ML estimates (not simulated directly)

an ML model of a learned potential predicts that amorphous Sb23Ge7Se38Te32 has a density ρ of 5.25 g cm⁻³. ML-r2SCAN gives amorphous SiO2/HfO2 with a mixed-oxide dipole layer (50% B, 50% Nd) (remark: a learned potential made the glass; this method failed a lab check; the HfO2 is largely crystalline) a Vt shift of -0.398 V.